Surrogate-model predictions (not first-principles results):

LuGeSe3 in P21/c by ML-r2SCANh → optical permittivity ε_opt 7.6
YSe2 in C2/m by ML-r2SCAN and r2SCAN+rVV10 → optical permittivity ε_opt 7.5
Cu2Si3Te3 in #148 by ML-HSEsol → optical permittivity ε_opt 12
SnCa2O4 in #62 by ML-HSE06 → optical permittivity ε_opt 3.1
RhFeO3 in #194 by ML-HSE06 → optical permittivity ε_opt 7.2
Ba9Ge18RuO47 in #20 by ML-r2SCAN → optical permittivity ε_opt 3.5
Nb3Na4Ge3O12I in #43 by ML-r2SCAN → optical permittivity ε_opt 4.7
Pt8NaRb3Se12 in #166 by ML-HSE06 → optical permittivity ε_opt 7.5
GeS in #44 by ML-r2SCAN and r2SCAN+rVV10 → optical permittivity ε_opt 8
GaSO4F in #15 by ML-r2SCAN → optical permittivity ε_opt 2.6
Al2Ba3O6 in #139 by ML-PBE0 → optical permittivity ε_opt 3.5
Rb7KCs8I8O4 in #139 by ML-r2SCAN and r2SCAN+rVV10 → optical permittivity ε_opt 2.9
OsNa2O4 in #189 by ML-r2SCAN → optical dielectric constant calculated with r2SCAN 4.7
Mg4NF5 in #12 by ML-HSE06 → optical permittivity ε_opt 2.3
RuSrO3 in #63 by ML-r2SCAN → optical permittivity ε_opt 8
ZnSrO2 in #9 by ML-r2SCAN → optical dielectric constant calculated with r2SCAN 3.7
RbGd2SiAt2Au in P1 by ML-r2SCAN → optical permittivity ε_opt 10
Ba4Ge3O10 in #139 by ML-r2SCAN → optical permittivity ε_opt 4.4
W2K3Br9 in #194 by ML-r2SCAN+U+rVV10 and HSE06 → optical permittivity ε_opt 3.5
NaTi(SeO4)F in C2/c by ML-HSE06 → optical permittivity ε_opt 3.5
BaKAs in #194 by ML-HSE06 → optical permittivity ε_opt 7.4
AlCoSm3S7 in #173 by ML-HSE06 → optical permittivity ε_opt 6.3
Zn3Mg6Te2Se6O in #36 by ML-HSE06 → optical permittivity ε_opt 5.0
Cd2Zr5O12 in Cmm2 by ML-r2SCAN → optical permittivity ε_opt 4.7